Estimates for ideal, clean interfaces

Fm-3m ThGe(100) on Fm-3m SnF3(100) was studied in ML-estimated r2SCAN+rVV10 (remark: this method failed a lab check: work of separation), where its work of interfacial separation equals 1.72 J/m².
Within ML-estimated r2SCAN+rVV10, Pm-3m NiAl(110) on P63/mmc Tl(10-10) is found to have a work of interfacial separation of 1.39 J/m².
HfTe2 (0001) on Zr5Te6 (10-10) was studied in ML-estimated r2SCAN+rVV10, where its work of interfacial separation equals 0.27 J/m².
Within ML-estimated r2SCAN+rVV10, CuBr (110) on trigonal Si3N4 (10-10) is found to have a work of interfacial separation of 1.25 J/m².